# Properties predicted by machine learning for real and hypothetical materials

Within ML-r2SCAN+U, K2Cr2[BO2(OH)]3(BO3) (P1) is found to have a highest magnetic moment on any atom of 2.31 Bohr magnetons.
BaTiO₃ (112̄0) (R3m)/GeSb₂Te₄ (0001) (R3̄m) was studied in ML-r2SCAN+rVV10, where its minimum atom–atom distance between film and substrate equals 3.04 Å.